Calculated results with some random noise added

crystal & space group & case & functional & remark & result \\
\hline
baddeleyite-type HfO2 & - & extra Cu atom between lattice sites as a nearest neighbour of a single Ca atom replacing Hf & approximate HSE06 & - & pair binding energy at total charge -1 0.17 eV \\
zinc-blende AlAs & - & vacancy on the Al site beside substitutional C on the As sublattice & approximate HSE06 & C_As–v_Al can rearrange into a lower defect; v_Al can rearrange into a lower defect & association energy for C_As(-1) + v_Al(0) → C_As–v_Al(-1) 0.01 eV \\
alpha-Al2O3 & - & O interstitial beside an O atom at an interstitial site & approximate HSE06 & O_i–O_i(-4) may not be converged & fixed-charge binding energy for O_i(-2) + O_i(-2) → O_i–O_i(-4) 0.21 eV \\
tetragonal SrTiO3 & - & H interstitial next to an extra, interstitial H atom & approximate HSE06 & sensitive to the host's soft mode; the perfect host can distort, which the reference lacks & binding energy when E_F lies at the host's own trapped hole's level -0.21 eV \\
wurtzite GaN & - & complex of the Mg-on-Ga substitution and a single C atom replacing N at nearest-neighbour separation & approximate HSE06 & - & binding energy (positive if they attract) (C_N(0) + Mg_Ga(-1) → C_N–Mg_Ga(-1)) 0.11 eV \\
beta-Ga2O3 & C2/m & V_Ga defect adjacent to a single N atom replacing O & approximate HSE06 & N_O–v_Ga can rearrange into a lower defect; v_Ga(+1) can rearrange into a lower defect; the host may rearrange around v_Ga(+1); v_Ga can rearrange into a lower defect & pair binding energy (N_O(+3) + v_Ga(+1) → N_O–v_Ga(+4)) 7.22 eV \\
zinc-blende SiGe & F-43m & Sn on Ge's site next to interstitial F, an ordered alloy & approximate HSE06 & Sn_Ge(0) can rearrange into a lower defect; F_i(+1) can rearrange into a lower defect; F_i can rearrange into a lower defect & binding energy (positive if they attract) (Sn_Ge(0) + F_i(+1) → Sn_Ge–F_i(+1)) -0.29 eV \\
wurtzite ZnO & P63mc & complex of a magnesium atom occupying a zinc site and substitutional magnesium on the zinc sublattice & approximate HSE06 & - & binding energy (positive if they attract) (Mg_Zn(0) + Mg_Zn(0) → Mg_Zn–Mg_Zn(0)) -0.56 eV \\
h-BN & - & complex of Mg replacing a B atom and a vacancy on the B site & approximate HSE06 & Mg_B–v_B(-2) may not be converged; Mg_B–v_B can rearrange into a lower defect; v_B can rearrange into a lower defect & binding energy associated with Mg_B(-1) + v_B(-1) → Mg_B–v_B(-2) 1.62 eV \\
quartz-type GeO2 & - & Si at a site normally held by Ge directly beside an extra H atom between lattice sites & approximate HSE06 & the host may rearrange around Si_Ge–H_i(-1); the host may rearrange around H_i(-1) & binding energy (positive if they attract) (Si_Ge(0) + H_i(-1) → Si_Ge–H_i(-1)) -0.04 eV \\
HfZrO4 & Pc & one Ta atom in place of a host Hf atom directly beside Al at a site normally held by Zr, an ordered alloy & approximate HSE06 & some electrons of Al_Zr–Ta_Hf(-5) may be the host's own; Al_Zr–Ta_Hf(-5) may not be converged; some electrons of Ta_Hf(-4) may be the host's own & binding energy (positive if they attract) (Al_Zr(-1) + Ta_Hf(-4) → Al_Zr–Ta_Hf(-5)) -0.38 eV \\
4H-SiC & - & H interstitial complexed with Si-site vanadium & approximate HSE06 & - & E$_{bind}$ (positive means attraction) for vanadium$_\text{Si}$′ + H$_\text{i}^{•}$ ⇌ (vanadium$_\text{Si}$-H$_\text{i}$)$^{×}$ 1.58 eV \\
CaF2 & Fm-3m & O on F's site next to Y on Ca's site & approximate HSE06 & the host may rearrange around O_F–Y_Ca(-2); the host may rearrange around Y_Ca(-1) & Fermi-level-dependent binding energy at the conduction band's bottom 0.42 eV \\
wurtzite BeO & - & Be vacancy paired with the O vacancy & approximate HSE06 & - & energy released by the reaction v_Be(-2) + v_O(+2) → v_Be–v_O(0) 3.91 eV \\
wurtzite AlN & - & Be on Al's site next to Hf on Al's site & approximate HSE06 & - & binding energy with pair and constituents neutral 4.44 eV \\
zinc-blende GaAs & - & vacancy of As next to a vacancy of Ga & approximate HSE06 & v_As can rearrange into a lower defect; v_Ga can rearrange into a lower defect & complex binding energy with E_F at mid-gap 2.04 eV \\
β-Si3N4 & P63/m & complex of O in place of one N atom and a P atom occupying a Si site & approximate HSE06 & the host may rearrange around O_N(-1) & binding energy of the -2 complex 2.41 eV \\
α-quartz SiO2 & - & S in place of one O atom next to a Sn atom occupying a Si site & approximate HSE06 & - & binding energy (positive if they attract) (S_O(0) + Sn_Si(0) → S_O–Sn_Si(0)) 0.98 eV \\
bixbyite In2O3 & - & complex of a Si_In substitution and titanium replacing an indium atom & approximate HSE06 & - & binding energy of the neutral pair 0.1 eV \\
zinc-blende GaP & F-43m & nearest-neighbour pair of O at a site normally held by P and S at a site normally held by P & approximate HSE06 & the host may rearrange around O_P–S_P(0) & binding energy (Fermi level at the conduction band's bottom) 1.1 eV \\
hexagonal La2O3 & P-3m1 & N at an O site next to Si on the La site & approximate HSE06 & N_O–Si_La(+5) may not be converged; N_O(+4) may not be converged & binding energy associated with N_O(+4) + Si_La(+1) → N_O–Si_La(+5) 0.4 eV \\
c-Si & - & V_Si-O_i pair & approximate HSE06 & - & binding energy (positive if they attract) (v_Si(0) + O_i(0) → v_Si–O_i(0)) 1.86 eV \\